Values estimated by a neural network for possibly hypothetical materials (not first-principles results).

Task: estimate the ML-r2SCAN with HSE06 band edges result for a Te_Zn center in BeZn4Te5 (I-4m2, no. 119) (remark: further charges may be stable).
Answer: (+/0) thermodynamic transition level above the valence band edge 0.42 eV

Q: What does ML-HSE06 hybrid DFT give for an Al_Zn center in ZnBa2Ge2O7 (P-421m, no. 113) (remark: further charges may be stable)?
A: The (+/0) thermodynamic transition level above the valence band edge is 4.84 eV.